Estimates from a network trained on simulations for materials that may not exist (not calculations).

Hg$_{0.5625}$Cd$_{0.0625}$Mg$_{0.375}$Te/Cd$_{0.625}$Hg$_{0.375}$Te interface, pseudomorphic on CdTe(001)
functional: ML-HSE06+SOC
remark: this method failed a lab check
ΔE$_{c}$ (Hg$_{0.375}$Cd$_{0.625}$Te relative to Hg$_{0.5625}$Cd$_{0.0625}$Mg$_{0.375}$Te): -0.1 eV

Ge$_{0.46875}$Si$_{0.53125}$/Ge$_{0.65625}$Si$_{0.34375}$ interface, pseudomorphic on Si$_{0.53125}$Ge$_{0.46875}$(001)
functional: ML-HSE06+SOC
remark: this method failed a lab check
ΔE$_{c}$ (Si$_{0.34375}$Ge$_{0.65625}$ relative to Si$_{0.53125}$Ge$_{0.46875}$): 0.1 eV